Machine-learning estimates, not calculations

crystal	space group	case	method	remark	result
bulk 2H-WSe2	-	first-neighbour pair formed by Na occupying one W site and La occupying one W site	ML-predicted HSE06	-	complex binding energy for total charge -3 0.58 eV
Sc2O3	Ia-3	La substituting Sc and migrating via a Sc vacancy in charge state -3, bixbyite	surrogate r2SCAN	-	migration barrier 2.93 eV
corundum (Al2O3)	-	substitutional Lu on the Al site immediately neighbouring the C_Al substitutional defect	surrogate HSE06	shallow levels aren't counted	transition level above valence band (+2/+1) 0.75 eV
wurtzite ZnO	P63mc	Na_Zn-Zr_Zn pair	ML-HSE06	-	equilibrium binding energy at the conduction band's bottom 1.06 eV